Machine-learning estimates, not calculations

| crystal | method | remark | work of separation [J/m²] |
|---|---|---|---|
| CuPd(110) on a Li2O(111) (antifluorite type) substrate | surrogate r2SCAN+rVV10 | this method failed a lab check: a work of adhesion's change between two substrates | 0.87 |
| Pm-3n Mo3Si(110) on P-6m2 WC(10-10) | surrogate r2SCAN+rVV10 | - | 4.81 |
| Fm-3m ErSb(100) on I41/amd Sn(100) | surrogate r2SCAN+rVV10 | - | 0.98 |
| Cu3Au(111) on PdSi(011) (MnP structure) | surrogate r2SCAN+rVV10 | this method has passed no lab check, and failed one on pairs that react | 2.66 |
| Ti5Si3(10-10)/LiPb(01-12) | surrogate r2SCAN+rVV10 | - | 1.94 |
| VN(100)/ZnAs(001) | surrogate r2SCAN+rVV10 | this method failed a lab check: work of separation | 0.87 |
| Pd7Se4(010)/Nb5N6(10-12) | surrogate r2SCAN+rVV10 | - | 2.19 |
| LaCu2(10-10)/NaF(100) | surrogate r2SCAN+rVV10 | this method failed a lab check: work of separation | 0.45 |